Values estimated by a neural network for real and hypothetical materials (not simulated directly)

Ba2CaLa2O6 (I4/mmm) was studied in ML-r²SCAN shifted to the HSE06 gap, where its refractive index at 589 nm (E ⊥ c) equals 1.97.

Within ML-r²SCAN+rVV10 shifted to the HSE06 gap, HgBeS2 (P-4m2) is found to have a refractive index at 589 nm (E ⊥ c) of 2.76.

Within ML-r²SCAN+U shifted to the HSE06 gap, MgZnMnTi3O9 (P3) is found to have a refractive index at 589 nm (E ⊥ c) of 2.30.

HgCa3Cl8 (P42/nmc) was studied in ML-r²SCAN+rVV10 shifted to the HSE06 gap, where its refractive index at 589 nm (E ⊥ c) equals 1.83.

Ag3BiV2O8 (P-3m1) was studied in ML-r²SCAN shifted to the HSE06 gap with spin–orbit coupling, where its refractive index at 589 nm (E ⊥ c) equals 2.37.

Within ML-r²SCAN+rVV10 shifted to the HSE06 gap, AgIn5Se8 (P-42m) is found to have a refractive index at 589 nm (E ⊥ c) of 2.87.

Cs2MgGeH6 (P-3m1) was studied in ML-r²SCAN shifted to the HSE06 gap, where its refractive index at 589 nm (E ⊥ c) equals 1.90.

Within ML-r²SCAN+rVV10 shifted to the HSE06 gap, CdSn(H2PO2)6 (R-3) is found to have a refractive index at 589 nm (E ⊥ c) of 1.65.

Rb2Na2OI2 (I4/mmm) was studied in ML-r²SCAN+rVV10 shifted to the HSE06 gap, where its refractive index at 589 nm (E ⊥ c) equals 1.78.

Within ML-r²SCAN shifted to the HSE06 gap, Na5AuSb2 (P63/mmc) is found to have a refractive index at 589 nm (E ⊥ c) of 2.96.

Within ML-r²SCAN+rVV10 shifted to the HSE06 gap, In2Ga6Ni3TeSe13 (R3m) is found to have a refractive index at 589 nm (E ⊥ c) of 2.99.

Within ML-r²SCAN+rVV10 shifted to the HSE06 gap, Ag14Cl3O4F3 (I4/mmm) is found to have a refractive index at 589 nm (E ⊥ c) of 2.51.